Cs4Hf3S14; ML-estimated highest phonon frequency; 480 wavenumbers
Ba5Ir2O9; ML-estimated highest phonon frequency; 580 wavenumbers
Na2MgGe3O8; ML-estimated highest phonon frequency; 900 wavenumbers
Mg0.9Ba2.1O4; ML-estimated highest phonon frequency; 660 wavenumbers